ML estimates for materials that may not exist (not calculations).

According to ML-DFT (r2SCAN), Nb12.4Al10W7.9O69.7 glass (remark: a learned potential made the glass) has a static dielectric constant ε0 of 11.3.